Estimated by a model fitted to DFT

bixbyite Sc2O3, 1NN complex of one La atom in place of a host Sc atom with the H interstitial / ML-HSE06 / binding energy for La_Sc(0) + H_i(+1) → La_Sc–H_i(+1) 0.08 eV
cubic Y2O3 (Ia-3), Hf occupying one Y site directly beside one Sc atom in place of a host Y atom / ML-predicted HSE06 (remark: shallow levels aren't counted) / +2/+1 charge-state transition energy above the VBM 0.34 eV
rutile SnO2, 1NN complex of Re on the Sn sublattice with the H_i defect / ML-estimated HSE06 (remark: shallow levels aren't counted) / +4/+3 level relative to the VBM 1.39 eV
wurtzite AlN (P63mc), interstitial Co atom adjacent to the K_i defect / ML-HSE06 (remark: shallow levels aren't counted) / ε(+1/0) above the valence band maximum 4.52 eV
diamond cubic Si (Fd-3m), Co_i-Co_i pair / ML-HSE06 / binding energy (positive if they attract) (Fermi level at the valence band's top) -0.26 eV
A-La2O3, C at a site normally held by La directly beside one P atom in place of a host La atom / ML-HSE06 / energy gain upon C_La(+1) + P_La(+2) → C_La–P_La(+3) 0.98 eV
monoclinic ZrO2, As_Zr-O_i complex / estimated HSE06 / binding energy with the Fermi level at the host's own trapped hole's level 0.03 eV
monoclinic HfO2 (P21/c), single Ta atom replacing Hf immediately neighbouring substitutional Te on the O site / ML-estimated HSE06 / binding energy evaluated at mid-gap 0.4 eV
bixbyite In2O3 (Ia-3), Si at a site normally held by In immediately neighbouring substitutional Cd on the In site / ML-HSE06 (remark: shallow levels aren't counted) / +1/0 level relative to the VBM 0.74 eV
HfZrO4 (Pc), Li occupying one Hf site and substitutional Al on the Zr site on neighbouring sites, an ordered alloy / ML-predicted HSE06 / pair binding energy for a Fermi level at the host's own trapped hole's level 0.85 eV
Al2O3 (C2/m), As atom at an interstitial site [+3], θ-phase / ML-predicted r2SCAN / kinetic barrier to long-range diffusion 1.08 eV
rutile TiO2, one As atom in place of a host O atom as a nearest neighbour of one Al atom in place of a host Ti atom / ML-HSE06 (remark: shallow levels aren't counted) / transition level above valence band (+4/+2) 1.91 eV
wurtzite GaN, Mn on interstitial sites in the +3 charge state / ML-r2SCAN / kinetic barrier to long-range diffusion 1.29 eV
zinc-blende CdTe, F_Te-Ga_Cd complex / estimated HSE06 / binding energy of the +2 complex -0.15 eV
alpha-CaF2, Ni on Ca's site next to Si on Ca's site / ML-predicted HSE06 (remark: shallow levels aren't counted) / (-1/-2) level measured from the valence band maximum 7.55 eV
zinc-blende GaAs, complex of the Li_i defect and one Li atom in an interstitial position at nearest-neighbour separation / ML-predicted HSE06 / charge-neutral pair binding energy -0.12 eV
B1 MgO, B_Mg-Mg_i pair / ML-predicted HSE06 / binding energy of the -2 complex 4.13 eV
4H-SiC, first-neighbour pair formed by interstitial Cu and one Ca atom in place of a host Si atom / ML-HSE06 / binding energy (positive if they attract) (between neutral defects) 3.09 eV
InGaZnO4 (P2/m), substitutional Re on the Ga sublattice next to a Be_i interstitial, an ordered alloy / estimated HSE06 / binding energy (attraction positive) for Re_Ga(+2) + Be_i(+2) → Re_Ga–Be_i(+4) -1.23 eV
rutile GeO2, B interstitial [-1] / surrogate r2SCAN / migration energy 1.8 eV
TiSi2 (Fddd), Au on Ti moving with a neighbouring V_Ti, C54 / ML-predicted r2SCAN / migration energy 4.48 eV
zinc-blende ZnS, nearest-neighbor pair of interstitial F and substitutional C on the Zn sublattice / ML-predicted HSE06 (remark: shallow levels aren't counted) / thermodynamic +1/-1 level above the valence band 2.11 eV
rhombohedral LaAlO3 (R-3c), copper on the lanthanum site paired with a gallium atom occupying a lanthanum site / ML-predicted HSE06 / pair binding energy (Cu_La(+1) + Ga_La(+1) → Cu_La–Ga_La(+2)) 0.65 eV
zinc-blende GaP, one O atom in place of a host P atom paired with an interstitial K atom at nearest-neighbour distance / estimated HSE06 (remark: shallow levels aren't counted) / E(+2/0) − E_VBM 0.87 eV
β-Ga2O3, extra, interstitial F atom beside an extra, interstitial Co atom / ML-predicted HSE06 / binding energy with pair and constituents neutral 3.49 eV
h-BN (P63/mmc), single Cu atom replacing B immediately neighbouring substitutional In on the B site / surrogate HSE06 / fixed-charge binding energy (q = 0) 0.99 eV
germanium, nearest-neighbour pair of the K_Ge substitutional defect and one Si atom in place of a host Ge atom / surrogate HSE06 / binding energy (positive if they attract) (K_Ge(-2) + Si_Ge(0) → K_Ge–Si_Ge(-2)) 0.19 eV
SiGe, ordered as zinc blende (the real alloy is random), nearest-neighbour configuration of an extra O atom between lattice sites and an interstitial F atom / surrogate HSE06 / binding energy with the Fermi level at the conduction band's bottom 0.48 eV
Si2N2O (Cmc21), N_i defect as a nearest neighbour of an empty Si lattice site / ML-HSE06 / binding energy (positive if they attract) (v_Si(-2) + N_i(0) → v_Si–N_i(-2)) 3.26 eV
2H-WS2 (P63/mmc), tungsten vacancy beside selenium in place of one sulfur atom / ML-HSE06 / defect-pair binding energy for Se_S(0) + v_W(0) → Se_S–v_W(0) 0.19 eV
2H-MoS2, complex of Si on the S site and a vacant Mo site / estimated HSE06 (remark: shallow levels aren't counted) / 0/-1 ionization level above the VBM 0.66 eV
bromellite (BeO), nearest-neighbor pair of a F_O substitution and an As_O substitution / ML-HSE06 (remark: shallow levels aren't counted) / transition level above valence band (+3/+2) 0.82 eV